Approximate values from a learned model

We ran ML-r²SCAN on AcPtAs (space group No. 140) and found that its predicted band-gap energy is 0.0 eV.
We ran ML-r²SCAN on Li solute in Rh at 700 K and found that its ΔG$_{seg}$ (bulk → GB) is -0.3 eV.
When an Y$_{3}$RuSb$_{6}$(100) slab (space group No. 59) is calculated with ML-r²SCAN, the electron work function is 4.3 eV.
We ran ML-r²SCAN on Ga$_{6}$Cu$_{4}$Ge$_{5}$Te$_{7}$Se$_{2}$ (space group No. 139) and found that its shear modulus G is 29 GPa.